Surrogate-model predictions

At the ML-estimated r2SCAN+rVV10 level, Fm-3m ScSb(100) on R-3m GaGeTe(0001) (remark: this method failed a lab check: work of separation) shows a work of separation per unit area of 0.23 J/m².
According to ML-estimated r2SCAN+rVV10, hexagonal Nb3S4(10-10) on an α-CaF2(111) substrate (remark: this method failed a lab check: work of separation) has a work of separation per unit area of 0.89 J/m².
According to ML-estimated r2SCAN+rVV10, tetragonal CuGaSe2(110) on a tetragonal AgLaOS(001) substrate has a work of separation per unit area of 0.91 J/m².
At the ML-estimated r2SCAN+rVV10 level, tetragonal Pt2Si(100) on a defect chalcopyrite ZnIn2Te4(100) substrate (remark: this method failed a lab check: work of separation) shows a work of separation per unit area of 1.22 J/m².
According to ML-estimated r2SCAN+rVV10, Fm-3m K2O(111) on P-3m1 La2O3(0001) has a work of separation per unit area of 0.31 J/m².
At the ML-estimated r2SCAN+rVV10 level, P4/nmm NdSF(001) on P-43m Cu3VSe4(100) shows a work of separation per unit area of 0.84 J/m².
At the ML-estimated r2SCAN+rVV10 level, P63/mmc Co(0001) on P-31m PbSb2O6(11-20) (remark: this method failed a lab check: work of separation) shows a work of separation per unit area of 2.31 J/m².
At the ML-estimated r2SCAN+rVV10 level, tetragonal PtS(100) on a cubic ZnTe(110) substrate shows a work of separation per unit area of 0.84 J/m².
According to ML-estimated r2SCAN+rVV10, cubic Nb3Al2C(110) on a CsCl-type VTc(110) substrate has a work of separation per unit area of 4.29 J/m².
According to ML-estimated r2SCAN+rVV10, body-centered cubic Mo(111) on a cubic V3Sb(111) substrate has a work of separation per unit area of 4.89 J/m².
According to ML-estimated r2SCAN+rVV10, CsCl-type YAg(100) on an orthorhombic ZrSi(010) substrate has a work of separation per unit area of 2.64 J/m².
At the ML-estimated r2SCAN+rVV10 level, P63/mcm Y5Si3(10-10) on Fm-3m GeTe(100) (remark: this method failed a lab check: work of separation) shows a work of separation per unit area of 2.32 J/m².